Within ML-r2SCAN+rVV10, rhombohedral Ba₄CaTe₅ [No. 166] is found to have a F_vib(600 K) of -250 meV per atom.